In place of calculations or measurements, all entries below give a machine-learned model's estimate of what the named method would yield. Some random noise has been added.

Next is the defect in silicon made by adding one Co atom in an interstitial position to the Be2V cluster, where estimated HSE06 puts the interstitial detachment energy (cost of moving the added interstitial far from the cluster, all species neutral) at 1.96 eV.
The value we adopt for the estimated HSE06 binding energy of a single Ti interstitial directly beside Pd substituting for Si in silicon (remark: all defects neutral) is about 2.5 eV.
Method: estimated HSE06; property: association energy (energy released on pairing, with all species neutral); structure: a single Mg atom replacing Ge paired with Ta substituting for Si at nearest-neighbour distance in SiGe; value: 2.7 eV.
The value we adopt for the estimated HSE06 pairwise binding energy of one Ta atom in an interstitial position next to Na substituting for Si in SiGe, ordered as zinc blende (the real alloy is random) (remark: all defects neutral) is about 2.1 eV.
With exchange and correlation described by estimated HSE06, the binding energy (neutral pair relative to its separate neutral parts, positive if bound) for substitutional Cd on the Ge site in the first coordination shell of the W_i defect in SiGe, ordered as zinc blende (the real alloy is random) is 1.7 eV.
Estimated HSE06 puts the neutral complex binding energy for As on the Si sublattice and Ni on the Si sublattice side by side in silicon at 1.8 eV.
Question: For the Pd_i defect held at a dopant-vacancy complex of composition BV in silicon, what is the incremental binding energy (separate cluster and interstitial minus the combined complex, all neutral) in estimated HSE06? Answer: 4.1 eV.
In the estimated HSE06 description of a pair of adjacent defects in SiGe comprising C occupying one Ge site and the Al interstitial, the pairing energy (isolated neutral defects minus neutral pair, positive if bound) is about 1.2 eV.
If you need the neutral complex binding energy for the nearest-neighbour pair of the S_Si substitutional defect and interstitial Ru in SiGe (F-43m), estimated HSE06 gives about 0.99 eV.
Note on the defect in Si (Fd-3m) made by adding an interstitial Pd atom to the vacancy-dopant cluster Se4V: capture energy (drop in energy on adding one neutral interstitial to the neutral cluster) with estimated HSE06 is 0.84 eV.
For the binding energy (cost of moving the two defects far apart, all species neutral) of the nearest-neighbour configuration of a single H atom replacing Si and one Ta atom in place of a host Ge atom in SiGe, ordered as zinc blende (the real alloy is random), estimated HSE06 yields 2.8 eV.
Estimated HSE06 predicts the association energy (energy released on pairing, with all species neutral) for a pair of adjacent defects in SiGe, ordered as zinc blende (the real alloy is random) comprising Zr substituting for Ge and interstitial Ru to be about 2.1 eV.
